At the ML-RPBE level, tetragonal FrLiZnS₂(110) surface (space group No. 119) shows a H adsorption energy (RPBE) of 1.44 eV.

At the ML-RPBE level, monoclinic Hf₃TiNbC₅(130) surface (space group No. 8) shows a RPBE Ead(CO) of -0.95 eV.

At the ML-RPBE level, monoclinic MnRh₃Sb₄(101̄) surface (space group No. 6) shows a RPBE Ead(OOH) of 3.54 eV.

According to ML-DFT (r2SCAN), monoclinic MoIrCu₂(021) surface (space group No. 12) has a DFT-r2SCAN adsorption energy of atomic oxygen of -0.83 eV.

At the ML model of the study of adsorption in HSE06+D4 (starting from r2SCAN's structures) level, monoclinic Cu₅RuO₄(001) surface (space group No. 15) shows an adsorption energy E_ads of OH calculated using HSE06 with the D4 dispersion correction of 0.55 eV.

According to ML-RPBE, tetragonal Al₃V₂(001) surface (space group No. 139) has a H adsorption energy (RPBE) of -0.07 eV.

At the ML-RPBE level, trigonal PdPt₃In₂Te₆(0001) surface (space group No. 164) shows a RPBE Ead(CO) of -0.07 eV.

At the ML-RPBE level, rhombohedral CsSc₃NiWO₉(011̄2) surface (space group No. 148) shows a C adsorption energy (RPBE) of 4.46 eV.

According to ML-BEEF-vdW, on RPBE's structures, tetragonal LuSr₂(105) surface (space group No. 141) has an adsorption energy ΔE_ads of CO calculated with the BEEF-vdW functional of -2.24 eV.

At the ML-DFT (r2SCAN) level, cubic Rb₃Si₁₉B₄(110) surface (space group No. 218) shows a DFT-r2SCAN adsorption energy of atomic sulfur of -2.09 eV.

According to ML-RPBE, the (001) surface of Pb3Er8As5Te24 (space group Cm) has a RPBE Ead(CO) of -0.02 eV.

According to ML-RPBE, hexagonal RbNaHg₄(213̄0) surface (space group No. 191) has a H adsorption energy (RPBE) of 0.49 eV.

At the ML model of the study of adsorption in HSE06+D4 (starting from r2SCAN's structures) level, hexagonal V₃AlSb(112̄0) surface (space group No. 187) shows a S adsorption energy (HSE06+D4) of -3.14 eV.

At the ML-RPBE level, the (10-10) surface of Sr4Cr3O9 (space group P321) shows a S adsorption energy (RPBE) of -1.17 eV.

At the ML-RPBE level, cubic Cu₁₃Se₃(100) surface (space group No. 227) shows a RPBE Ead(OOH) of 3.82 eV.

According to an ML model of the study of adsorption in HSE06 (starting from r2SCAN+rVV10's structures), tetragonal Cl₂GeTe(110) surface (space group No. 122) has a hybrid-DFT (HSE06) adsorption energy for *S of 0.63 eV.